Machine-learning estimates, not calculations

Calculations on the Na_Zr-F_i complex in monoclinic ZrO2 with ML-predicted HSE06 (remark: shallow levels aren't counted) yield a -1/-2 thermodynamic level (from VBM) of 1.26 eV. Calculations on Ti on O's site next to W on Ti's site in anatase TiO2 (I41/amd) with estimated HSE06 (remark: shallow levels aren't counted) yield a (0/-1) level measured from the valence band maximum of 3.51 eV. Calculations on a vacancy left by a missing P atom adjacent to one Co atom in an interstitial position in zinc-blende InP (F-43m) with surrogate HSE06 (remark: shallow levels aren't counted) yield a location of ε(+1/0) above the valence band edge of 0.83 eV. Calculations on Br on O's site next to N on O's site in α-Al2O3 with surrogate HSE06 (remark: shallow levels aren't counted) yield a transition level above valence band (0/-2) of 7.84 eV. With ML-HSE06, we obtain for a complex of B on the Hf sublattice and one Re atom in place of a host Si atom at nearest-neighbour separation in hafnon, HfSiO4 (remark: shallow levels aren't counted) a transition level for -3/-4 relative to the VBM of 6.79 eV. With estimated HSE06, we obtain for a Cl atom occupying a C site next to a Mn atom at an interstitial site in 4H-SiC (P63mc) (remark: shallow levels aren't counted) an energy of the +2/+1 transition above the valence band top of 2.14 eV. Calculations on Se on the N sublattice immediately neighbouring Mn substituting for Ga in wurtzite GaN (P63mc) with ML-HSE06 (remark: shallow levels aren't counted) yield a +2/+1 level, VBM-referenced of 0.33 eV. Calculations on substitutional Mg on the Be site next to Nb occupying one Be site in bromellite (BeO) with surrogate HSE06 (remark: shallow levels aren't counted) yield a transition level above valence band (+3/+2) of 2.45 eV.